* Ca0.5Pb0.5Zr0.75Sn0.25O3/PbGe0.75Zr0.25O3 interface, (001) orientation, at the in-plane lattice constant of NdGaO3: an ML model of a dielectric-dependent hybrid + SOC (remark: this method failed a lab check) valence band offset (Ca0.5Pb0.5Zr0.75Sn0.25O3 relative to PbZr0.25Ge0.75O3) 0.31 eV
* β-Ga0.75Al1.25O3/β-In0.25Al0.75GaO3 interface, (−201) orientation, at the in-plane lattice constant of β-Ga2O3: an ML model of a dielectric-dependent hybrid + SOC (remark: this method failed a lab check) valence band offset (β-Al1.25Ga0.75O3 relative to β-Al0.75In0.25GaO3) -0.33 eV
* PbZrO3/Bi0.5Y0.5ScO3 interface, (001) orientation, at the in-plane lattice constant of KNbO3: an ML model of a dielectric-dependent hybrid + SOC (remark: this method failed a lab check) valence band offset (PbZrO3 relative to Y0.5Bi0.5ScO3) -0.11 eV
* SrTi0.5Zr0.5O3/KNb0.25Ta0.75O3 interface, (001) orientation, at the in-plane lattice constant of Ba0.5Ca0.5HfO3: an ML model of a dielectric-dependent hybrid + SOC (remark: this method failed a lab check) valence band offset (SrZr0.5Ti0.5O3 relative to KTa0.75Nb0.25O3) -0.23 eV
* NaNb0.25Ta0.75O3/SrTi0.75Sn0.25O3 interface, (001) orientation, at the in-plane lattice constant of SrSnO3: an ML model of a dielectric-dependent hybrid + SOC (remark: this method failed a lab check) valence band offset (NaTa0.75Nb0.25O3 relative to SrSn0.25Ti0.75O3) -0.03 eV
* LaInO3/BaHf0.25Zr0.75O3 interface, (001) orientation, at the in-plane lattice constant of K0.5Na0.5TaO3: an ML model of a dielectric-dependent hybrid + SOC (remark: this method failed a lab check) valence band offset (LaInO3 relative to BaZr0.75Hf0.25O3) 0.60 eV
* LaYO3/BiY0.5In0.5O3 interface, (001) orientation, at the in-plane lattice constant of LaYO3: an ML model of a dielectric-dependent hybrid + SOC (remark: this method failed a lab check) valence band offset (LaYO3 relative to BiIn0.5Y0.5O3) -0.75 eV
* BaSn0.25Ti0.75O3/SrSnO3 on PbSnO3(001): an ML model of a dielectric-dependent hybrid + SOC (remark: this method failed a lab check) valence band offset (BaSn0.25Ti0.75O3 relative to SrSnO3) 0.65 eV